Formula & Symmetry & Case & Method & Remark & Result \\
\hline
Sb$_2$SnSe$_7$ & I4$_1$22 & - & ML-r2SCAN & - & predicted band-gap energy 0.66 eV \\
Cs4WO5 & I4 & - & ML-r2SCAN & without LO-TO splitting & highest Γ-point phonon frequency 790 cm^-1 \\
Th$_2$Re$_{18}$Ni$_7$B$_{13}$ & Pm & - & ML-r2SCAN & - & G 150 GPa \\
Ca$_3$Ga$_6$Ni$_4$SbPt$_2$ & C2/c & - & ML-r2SCAN & - & predicted band-gap energy 0.00 eV \\
SrU2O3 & P-3m1 & - & ML-r2SCAN+rVV10 & - & predicted band-gap energy 0.00 eV \\
Ag$_{25}$In$_{12}$Ge$_{57}$Te$_6$ glass & - & - & ML-r2SCAN with HSE06's shift & a learned potential made the glass; this method failed a lab check & predicted band gap energy by the Tauc method 0.32 eV \\
SnSi4C5 & I-4m2 & (100) surface & ML-r2SCAN & - & surface energy per unit area 2.74 J/m² \\
Cs$_3$La$_2$GdO$_6$ & C2/m & - & ML-r2SCAN & - & hole effective mass 3.3 mₑ \\
51.4Al$_2$O$_3$–39La$_2$O$_3$–9.5SiO$_2$ glass (mol%) & - & - & ML-r2SCAN & a learned potential made the glass & energy of formation -3.38 eV atom⁻¹ \\
YNbBr3O2 & Pm & - & ML-r2SCAN and HSE06 & - & static ε$_r$ 10.7 \\
BaRaCdCl2O2 & C2/m & - & ML-HSEsol & without LO-TO splitting & highest Γ-point phonon frequency 556 cm^-1 \\
interface of KTaO$_3$ with Sr$_{0.5}$Ca$_{0.5}$Sn$_{0.25}$Ti$_{0.75}$O$_3$, strained to KNb$_{0.75}$Sb$_{0.25}$O$_3$ (001) & - & - & an ML model of a dielectric-dependent hybrid with spin–orbit coupling & this method failed a lab check & conduction band offset of Sr$_{0.5}$Ca$_{0.5}$Sn$_{0.25}$Ti$_{0.75}$O$_3$ with respect to KTaO$_3$ 0.22 eV \\